# Neural-network predictions for known or invented materials

| Compound | Space group | Functional | Conduction-band effective mass [mₑ] |
|---|---|---|---|
| Ho3ONSe2 | C2/m | ML-r²SCAN+rVV10 | 1.0 |
| ZnIn2TeSe3 | P1 | ML-r²SCAN+rVV10 | 0.14 |
| K4Rb2As4PdPt | R-3m | ML-r²SCAN+rVV10 | 1.2 |
| CaLaCrTiO6 | P21 | ML-r²SCAN+U | 1.4 |